Estimates, from a fitted model

Columns: ML-estimated atomic volume [Å³]; ML-estimated room-temperature thermal conductivity [W/mK]
Li<sub>6</sub>AgH<sub>6</sub>ClO<sub>4</sub>, 10.77 1.98
Ca2GaTb, 31.3 14.2
YbZnPb, 24.7 8.4
BaCaIn3CoF15, 13.84 1.33
tetragonal Ba<sub>1.55</sub>Sr<sub>0.45</sub>SnO<sub>4</sub> (I4/mmm, no. 139), 15.85 2.50
RbAgSe<sub>2</sub>, 29.5 0.53
La<sub>2</sub>Y<sub>5</sub>, 34.2 9.7
tetragonal CTeO (P4/nmm, no. 129), 26.0 4.43